According to ML-r²SCAN, Yb2Pt3Se12O30 (space group Ibam) has a shear modulus G of 23.9 GPa.
At the ML-r²SCAN level, Y3ScNb (space group P21/m, No. 11) shows a shear modulus G of 25.7 GPa.
At the ML-r²SCAN+rVV10 level, ordered Ba0.5Sr0.5MgCu2Te4 (space group P-42m, No. 111) shows a shear modulus G of 14.9 GPa.
According to ML-r²SCAN, Sc5AgAl4 (space group Ibca, No. 73) has a shear modulus G of 41.5 GPa.
According to ML-r²SCAN, GeSiON2 (space group Cm, No. 8) has a shear modulus G of 82 GPa.
According to ML-r²SCAN, Zr2MnV2FeSi4 (space group Pm, No. 6) has a shear modulus G of 103 GPa.
According to ML-r²SCAN, Rh6PH2 (space group P2221, No. 17) has a shear modulus G of 85 GPa.
According to ML-r²SCAN+U, MnTi6TeO16 (space group I23, No. 197) has a shear modulus G of 76 GPa.
At the ML-r²SCAN level, V14AlSb (space group Amm2, No. 38) shows a shear modulus G of 54 GPa.
At the ML-r²SCAN+rVV10 level, Ag2C6H3O4ClBr·H2O (space group P21/c, No. 14) shows a shear modulus G of 9.9 GPa.
According to ML-r²SCAN, Sr2Sc2Ge2O (space group I4/mmm, No. 139) has a shear modulus G of 47.6 GPa.
At the ML-r²SCAN level, Al2VO4 (space group C2/m, No. 12) shows a shear modulus G of 102 GPa.
According to ML-r²SCAN+rVV10, Ga2Hf2O7 (space group Pmmn, No. 59) has a shear modulus G of 79 GPa.
At the ML-r²SCAN level, SrCu6Al (space group Immm, No. 71) shows a shear modulus G of 34.8 GPa.
At the ML-r²SCAN+rVV10 level, BaBiAuSe3 (space group P21/m, No. 11) shows a shear modulus G of 20.1 GPa.
According to ML-r²SCAN, Sc8Zn16Cu7AgS32 (space group P-4m2) has a shear modulus G of 28.0 GPa.
At the ML-r²SCAN level, Er2Ta3Ni15 (space group P-6m2) shows a shear modulus G of 87 GPa.
According to ML-r²SCAN+rVV10, Tl2BiTe3 (space group Immm, No. 71) has a shear modulus G of 15.2 GPa.
At the ML-r²SCAN+U level, Ba2Sc2GeO7 (space group P21, No. 4) shows a shear modulus G of 44.9 GPa.
At the ML-r²SCAN level, Hg2Ru2S7 (space group Fd-3m, No. 227) shows a shear modulus G of 48.7 GPa.
At the ML-r²SCAN level, CuAgHgGeS4 (space group Pc, No. 7) shows a shear modulus G of 21.7 GPa.
At the ML-r²SCAN level, FeNi4Zn3 (space group P4/mmm, No. 123) shows a shear modulus G of 68 GPa.
At the ML-r²SCAN level, Ba3Zn5Cu5Hg2As4P6 (space group C2/m) shows a shear modulus G of 33.1 GPa.
At the ML-r²SCAN level, Ca2SnZn16 (space group R3m, No. 160) shows a shear modulus G of 47.9 GPa.